These calculated values have been blurred a little, so none is exact

approximate DFT (r2SCAN) predicts that S migration by the interstitial mechanism in CaF2 in Fm-3m (fluorite-type, charge -2) (remark: r2SCAN's barrier changed by -0.87 eV from the smaller supercell to the larger, so it may not be converged in the cell's size; In r2SCAN a form with the displaced host atom further from the guest, or the host further rearranged, lies up to 0.8 eV below the lowest compact form; The lowest form's or the saddle's largest moves, in the smaller cell and then in HSE06, add up to over 0.8 Å, so HSE06's value is less sure) has a migration barrier within the (1 1 1) plane of 0.21 eV.
approximate DFT (r2SCAN) gives Li migration by the interstitial mechanism in C in Fd-3m (diamond-cubic, charge +1) a migration barrier in all three dimensions of 1.47 eV.
approximate hybrid DFT (HSE06) gives Fe migration by the interstitial mechanism in HfO2 in P21/c (monoclinic, charge +3, unpaired electrons: 3) (remark: If the spin changes on the way, to 5 unpaired electrons, the barrier in r2SCAN could be as low as 3.09 eV; If the spin changes on the way, to 5 unpaired electrons, the barrier in HSE06 could be as low as 2.86 eV) a migration barrier in all three dimensions of 3.04 eV.
approximate DFT (r2SCAN) predicts that migration of the Ag interstitial in zircon-type hafnium orthosilicate in I4<sub>1</sub>/amd (neutral charge state, unpaired electrons: 1) has a barrier to migration in the [0 0 1] direction of 0.28 eV.
approximate DFT (r2SCAN) gives migration of the H interstitial in wurtzite beryllia in P6<sub>3</sub>mc (1+ charge state) a migration barrier within the (0 0 1) plane of 0.47 eV.
approximate DFT (r2SCAN) gives migration of the Ta interstitial in zinc-blende gallium(III) antimonide in F-43m (1+ charge state, unpaired electrons: 2) (remark: The search reached its limit of time before it had tried every likely hop, so a lower path is likelier than usual) a migration barrier in all three dimensions of 1.38 eV.
approximate DFT (r2SCAN) gives migration of the Fe interstitial in 4H-carborundum in P6<sub>3</sub>mc (2+ charge state) (remark: At the highest saddle the closed shell isn't the lowest electronic state; If the spin changes on the way, to 4 unpaired electrons, the barrier in r2SCAN could be as low as 2.48 eV; If the spin changes on the way, to 4 unpaired electrons, the barrier in HSE06 could be as low as 2.27 eV; If the spin changes on the way, to 2 unpaired electrons, the barrier in r2SCAN in the smaller cell could be as low as 2.63 eV) a migration barrier within the (0 0 1) plane of 3.5 eV.
approximate DFT (r2SCAN) gives migration of the W interstitial in corundum aluminium oxide in R-3c (2+ charge state, unpaired electrons: 2) (remark: 1 of the search's elastic bands or relaxations gave no result, which could hide a lower path) a barrier to migration in the [0 0 1] direction of 4.14 eV.
approximate DFT (r2SCAN) gives migration of the As interstitial in wurtzite gallium(III) nitride in P6<sub>3</sub>mc (1- charge state) (remark: In r2SCAN a form with the displaced host atom further from the guest, or the host further rearranged, lies up to 0.3 eV below the lowest compact form) a migration barrier within the (0 0 1) plane of 1.52 eV.
approximate DFT (r2SCAN) gives P migration by the interstitial mechanism in Y2O3 in Ia-3 (bixbyite, charge +5) (remark: r2SCAN's barrier changed by -0.50 eV from the smaller supercell to the larger, so it may not be converged in the cell's size) a migration barrier in all three dimensions of 2.64 eV.
approximate hybrid DFT (HSE06) predicts that migration of the Ge interstitial in zinc-blende aluminium arsenide in F-43m (2+ charge state) has a migration barrier in all three dimensions of 1.95 eV.
approximate hybrid DFT (HSE06) predicts that migration of the La interstitial in diamond-cubic elemental silicon in Fd-3m (3+ charge state) (remark: At the highest saddle the closed shell isn't the lowest electronic state; If the spin changes on the way, to 2 unpaired electrons, the barrier in r2SCAN could be as low as 0.94 eV; If the spin changes on the way, to 2 unpaired electrons, the barrier in HSE06 could be as low as 1.17 eV) has a migration barrier in all three dimensions of 1.39 eV.
approximate DFT (r2SCAN) predicts that migration of the Al interstitial in orthorhombic disilicon dinitride oxide in Cmc2<sub>1</sub> (1+ charge state) has a barrier to migration in the [0 0 1] direction of 0.72 eV.
approximate DFT (r2SCAN) gives the Al–vacancy pair moving on the Ti sublattice in rutile titania in P4<sub>2</sub>/mnm (5- charge state) (remark: The guest and the vacancy have formal charges of one sign, so they may repel, and be kept together only by the definition) a migration barrier in all three dimensions of 1.8 eV.